crystal  space group  case  method  % of heat-carrying phonon scattering from 4ph processes
MgCa₂As₂  Cmc2₁  temperature: 300 K  ML-r²SCAN+rVV10  6.0
Mg₄YCa₁₂LiS₁₈  I4/mmm  temperature: 300 K  ML-r2SCAN  12.9